A fitted model's guesses for known or invented materials

| Compound | Method | Remark | Work of separation (WoS) [J m⁻²] |
|---|---|---|---|
| Pm-3m TiTc(111) on P63/mmc Ti2AlN(0001), fit 3 | ML-r²SCAN+rVV10 | this method failed a lab check | 4.99 |
| Ni3Sn4(001) (C2/m) on LaFeO3(100) (Pnma) | ML-r²SCAN+rVV10 | this method failed a lab check | 1.19 |
| ScRh3(111) (Pm-3m) on AlAs(100) (F-43m), fit 2 | ML-r²SCAN+rVV10 | this method failed a lab check | 3.06 |
| In(110) (I4/mmm) on Ca4Al6O13(100) (I-43m), fit 2 | ML-r²SCAN+rVV10 | this method failed a lab check | 0.65 |
| V2AlC(0001) (P63/mmc) on CdTe(110) (F-43m) | ML-r²SCAN+rVV10 | this method failed a lab check | 2.23 |
| In(101) (I4/mmm) on LaOBr(001) (P4/nmm), fit 2 | ML-r²SCAN+rVV10 | this method failed a lab check | 0.24 |
| Zn3P2(100) (P42/nmc) on Pd(111) (Fm-3m) | ML-r²SCAN+rVV10 | this method failed a lab check | 2.76 |
| P4/mmm TiAlN2(001) [rock salt (100)] on P4/mmm BaNb4O6(001) | ML-r²SCAN+rVV10 | this method failed a lab check | 2.90 |
| KBr(100) (Fm-3m) on CaWO4(101) (I41/a) | ML-r²SCAN+rVV10 | this method failed a lab check | 0.46 |
| BN(0001) (P63/mmc) on MgTiO3(01-12) (R-3), fit 2 | ML-r²SCAN+rVV10 | this method failed a lab check | 0.45 |
| La2Si2O7(011) (P21/c) on MgSe2(110) (Pa-3) | ML-r²SCAN+rVV10 | this method failed a lab check | 1.00 |
| Fd-3m PrMg2(110) on P-43m Cu3TaS4(110) | ML-r²SCAN+rVV10 | this method failed a lab check | 1.75 |
| Fd-3m NdPt2(100) on F-43m SiC(100) | ML-r²SCAN+rVV10 | this method failed a lab check | 4.22 |
| CoSn(10-10) (P6/mmm) on GdInO3(11-20) (P63cm) | ML-r²SCAN+rVV10 | this method failed a lab check | 1.51 |
| LaZn5(10-10) (P6/mmm) on DyH2(111) (Fm-3m) | ML-r²SCAN+rVV10 | this method failed a lab check | 1.70 |
| TiN(100) (Fm-3m) on TmTl(110) (Pm-3m), fit 4 | ML-r²SCAN+rVV10 | this method failed a lab check | 1.67 |